Properties predicted by machine learning for real and hypothetical materials

orthorhombic Zr₄GeC₂ (space group Cmcm) by ML-r2SCAN+rVV10 → Im ε_inter at ħω = 1.5 eV 15
tetragonal TiNbGe₂Sb₂ (space group P4mm) by ML-DFT-r2SCAN → Im ε_inter at ħω = 1.5 eV 16
orthorhombic Y₃Sc₂₁Si₁₆ (space group Pnnm) by ML-DFT-r2SCAN → Im ε_inter at ħω = 1.5 eV 20
orthorhombic In₆CoHg₅Rh₈ (space group Fmm2) by ML-DFT-r2SCAN → Im ε_inter at ħω = 1.5 eV 24
monoclinic La₆P₂Te₃S (space group C2/m) by ML-r2SCAN+rVV10 → Im ε_inter at ħω = 1.5 eV 2.8
Mg2Pd2Al (space group C2/c) by ML-DFT-r2SCAN → Im ε_inter at ħω = 1.5 eV 21
orthorhombic U₂CuNi₃Se₁₀ (space group Pmm2) by ML-DFT-r2SCAN → Im ε_inter at ħω = 1.5 eV 16
monoclinic Sr₃Mg₂₁Ag₈O₈ (space group Cm) by ML-DFT-r2SCAN → Im ε_inter at ħω = 1.5 eV 14
rhombohedral SrSnPdIr (space group R3m) by ML-DFT-r2SCAN → Im ε_inter at ħω = 1.5 eV 14
orthorhombic Yb₃Al₆PtRh₂ (space group Pmmn) by ML-DFT-r2SCAN → Im ε_inter at ħω = 1.5 eV 22
trigonal LaCuGaSi₂ (space group P3m1) by ML-DFT-r2SCAN → Im ε_inter at ħω = 1.5 eV 20
tetragonal Mg₅Al₁₈Cd₁₀Hg₂Bi (space group P4/mmm) by ML-DFT-r2SCAN → Im ε_inter at ħω = 1.5 eV 37
cubic CrMnWSi (space group F-43m) by ML-DFT-r2SCAN → Im ε_inter at ħω = 1.5 eV 19
Ru2AlSb (space group Fm-3m) by ML-DFT-r2SCAN → Im ε_inter at ħω = 1.5 eV 17
cubic Ba₄Mg₂ZnAg₄Pt (space group Fm-3) by ML-DFT-r2SCAN → Im ε_inter at ħω = 1.5 eV 20
hexagonal PtCu₃Ga₃ (space group P6₃/m) by ML-DFT-r2SCAN → Im ε_inter at ħω = 1.5 eV 19